compound	symmetry	case	theory	remark	result
AuSb on amorphous Al2O3	-	-	ML-r2SCAN meta-GGA	a learned potential made the glass	unrelaxed work of separation 0.28 J/m²
RbCuPTe3	Cmcm	-	ML-r²SCAN+rVV10	-	bulk modulus 22.3 GPa
ZnSiO3	Pnma	Zn on Si's site	an ML model of the study of a defect (r²SCAN, against HSE06's band edges)	further charges may be stable	defect's formation energy in mid-gap, under the growth that favours it 0.50 eV
AgMg(110) on Mo2B(101) (CuAl2 structure)	-	-	ML-r²SCAN+rVV10	this method failed a lab check	work of separation 2.82 J/m²